Approximate values from a learned model for real and hypothetical materials.

Formula & Symmetry & System & Method & Total energy change on exchanging the positions of two nearby atoms [eV] \\
\hline
RaTe3O8 & C2/c & paired Ra-on-Te and Te-on-Ra antisites, charge: 0 & ML-r²SCAN & 3.05 \\